Estimated by a model fitted to DFT

Mo3Ga (111) deposited on V3Ge (111) was studied in ML-r²SCAN+rVV10, where its work per unit area to separate the interface into two free surfaces equals 5.7 J/m².

Within ML-r²SCAN+rVV10, TiB2 (10-12) deposited on Ta2C (10-10) is found to have a work per unit area to separate the interface into two free surfaces of 5.3 J/m².

Cmmm Ta5B6(010) on Fd-3m MgCu2(100) was studied in ML-r²SCAN+rVV10, where its work per unit area to separate the interface into two free surfaces equals 3.9 J/m².

Within ML-r²SCAN+rVV10, IrO2 (110) deposited on HoTe (100) is found to have a work per unit area to separate the interface into two free surfaces of 3 J/m².

PbTe (110) deposited on Li2AgSb (110) was studied in ML-r²SCAN+rVV10, where its work per unit area to separate the interface into two free surfaces equals 1 J/m².

ThNi2 (0001) deposited on CaGa4O7 (100) was studied in ML-r²SCAN+rVV10 (remark: this method failed a lab check: work of separation), where its work per unit area to separate the interface into two free surfaces equals 2.6 J/m².

Within ML-r²SCAN+rVV10, Fe(110) on Si3N4(0001) (β-silicon nitride structure) (remark: this method failed its lab check) is found to have a reversible work per unit area to separate the interface into two free surfaces of 3 J/m².

Within ML-r²SCAN+rVV10, KMgF3 (110) deposited on BaSiN2 (010) is found to have a work per unit area to separate the interface into two free surfaces of 0.5 J/m².

Within ML-r²SCAN+rVV10, Cmcm V2B3(111) on Fm-3m InTe(111) is found to have a work per unit area to separate the interface into two free surfaces of 1.6 J/m².

Within ML-r²SCAN+rVV10, Al (111) deposited on Ir2Si (010) is found to have a work per unit area to separate the interface into two free surfaces of 4.1 J/m².

Im-3m Li(110) on P2/c GdTaO4(001) was studied in ML-r²SCAN+rVV10 (remark: this method failed a lab check: work of separation), where its work per unit area to separate the interface into two free surfaces equals 1.5 J/m².

P4/mcc TaTe4(110) on C2/m MgV2O6(10-1) was studied in ML-r²SCAN+rVV10 (remark: this method failed a lab check: work of separation), where its work per unit area to separate the interface into two free surfaces equals 0.3 J/m².

Within ML-r²SCAN+rVV10, Zr (0001)/TiAl-ended antiperovskite-structured Ti3AlN (001) (remark: this method has passed no lab check, and failed one on pairs that react) is found to have a reversible work per unit area to separate the interface into two free surfaces of 3.5 J/m².

tetragonal MoO2 (101) deposited on Pd3B (001) was studied in ML-r²SCAN+rVV10, where its work per unit area to separate the interface into two free surfaces equals 2.1 J/m².

Within ML-r²SCAN+rVV10, ZrGe (110) deposited on Nb4AlC3 (0001) is found to have a work per unit area to separate the interface into two free surfaces of 3.4 J/m².

Zn2V2O7 (021) deposited on La2Hf2O7 (110) was studied in ML-r²SCAN+rVV10, where its work per unit area to separate the interface into two free surfaces equals 0.5 J/m².